Estimated by a model fitted to DFT

Formula; Theory; Remark; Ideal work of separation [J m-2]
Cmcm CrB(111) on Ccce AuSn4(001); ML-estimated r²SCAN+rVV10; -; 1.64
film of tetragonal Nb₃Si₂ (100) on tetragonal CuGaS₂ (101); ML-estimated r²SCAN+rVV10; this method failed a lab check: work of separation; 2.27
Fm-3m ScB12(111) on P63/mmc LiNbO2(0001); ML-estimated r²SCAN+rVV10; this method failed a lab check: work of separation; 1.54
film of cubic BaO (100) on rhombohedral CuRhO₂ (011̄2); ML-estimated r²SCAN+rVV10; -; 1.06